* CeTa3CoS8 (P3m1, #156): ML-r2SCAN plasma frequency ωp 1.14 eV
* Zr2Ni2Sn (P4/mbm): ML-r2SCAN plasma frequency ωp 3.38 eV
* V12FeSi3 (Pmmm, #47): ML-r2SCAN plasma frequency ωp 2.33 eV
* Sc2In2N3 (P3m1): ML-r2SCAN plasma frequency ωp 3.66 eV
* Au3In12Sn (P4/mmm, #123): ML-r2SCAN plasma frequency ωp 7.09 eV
* Sc4Ti4CoSi3 (Cmmm): ML-r2SCAN plasma frequency ωp 1.89 eV
* Gd3MgO (Pm-3m, #221): ML-r2SCAN+U plasma frequency ωp 2.60 eV
* Sr3TiZn16Ag7Ge2 (P-4m2, #115): ML-r2SCAN plasma frequency ωp 3.52 eV
* Cu3NiSn3Ge2 (P4/nmm, #129): ML-r2SCAN plasma frequency ωp 6.46 eV
* V2RhIr (Amm2, #38): ML-r2SCAN plasma frequency ωp 3.25 eV
* Co3BeAl2 (P4/mmm, #123): ML-r2SCAN plasma frequency ωp 4.46 eV
* MgCr15Ge4 (P4/mmm, #123): ML-r2SCAN plasma frequency ωp 2.21 eV
* TiAuAl2 (P4/mmm, #123): ML-r2SCAN plasma frequency ωp 4.52 eV
* Ti5Zn5Ag2Pd (I-4m2, #119): ML-r2SCAN plasma frequency ωp 2.38 eV
* Sr4MoGe (P4/mmm): ML-r2SCAN plasma frequency ωp 2.13 eV
* Ta10Nb18FeBi10Pt (P-1, #2): ML-r2SCAN plasma frequency ωp 2.03 eV